The following values are all machine-learning estimates of the named functional's results, rather than calculations or measurements. Some random noise has been added.

Density functional theory with ML-estimated DFT-HSE06 puts the binding energy (neutral defects, > 0 is attractive) for a complex of gold on a lattice site and a lithium interstitial (Au_Ge–Li_i) in α-germanium at 1.2 eV.
[ML-estimated DFT-HSE06] The binding energy (positive if they attract) (between neutral defects) for the complex formed by W in an interstitial position and a substitutional Pd impurity in α-Ge is 2.0 eV.
ML-estimated DFT-HSE06 puts the trapping energy (energy released when the neutral cluster binds one more neutral interstitial) for interstitial molybdenum attached to a single S2V defect in diamond-cubic Ge (Fd-3m) at 2.3 eV.
Result for the complex formed when an interstitial zinc atom joins a vacant site bordered by four Ga in substitutional positions in diamond-cubic Ge (Fd-3m), ML-estimated DFT-HSE06 level, incremental binding energy (separate cluster and interstitial minus the combined complex, all neutral): 3.1 eV.
At the ML-estimated DFT-HSE06 level, the Eb (positive = bound) for neutral defects for the complex formed by Zr on a lattice site and Sb on a lattice site in Ge is 1.39 eV.
ML-estimated DFT-HSE06 puts the complex binding energy (neutral pair from neutral constituents, positive if bound) for H on Ge's site next to Ta on Si's site in zinc-blende SiGe (F-43m, an ordered alloy) at 2.7 eV.
For Nb on Si's site next to O on Si's site in diamond cubic Si (Fd-3m), we find the ML-estimated DFT-HSE06 binding energy of the complex (neutral pair from neutral constituents, energy cost of separating the pair) to be 2.5 eV.
The short answer is that the ML-estimated DFT-HSE06 stepwise interstitial binding energy for germanium (Ge) containing interstitial iron attached to a monovacancy with four Te substituted in its first shell (remark: all defects neutral) is 1.84 eV.
Result for interstitial titanium bound to the Zn3V cluster in diamond-cubic germanium (Fd-3m) (remark: all defects neutral), ML-estimated DFT-HSE06 level, stepwise interstitial binding energy: 2.01 eV.
